These calculated values have been blurred a little, so none is exact

Within approximate HSE06, the nearest-neighbour pair of a single Si atom replacing Hf and W at a site normally held by Hf in monoclinic HfO2 is found to have a charge-neutral pair binding energy of 0.39 eV.
Within approximate HSE06, the C-on-Al substitution and Zn substituting for Al on neighbouring sites in α-Al2O3 (remark: C_Al–Zn_Al(-3) has rearranged away from the named sites; the host may rearrange around C_Al–Zn_Al(-3)) is found to have a thermodynamic charge transition level (-2/-3) from the valence band of 6.55 eV.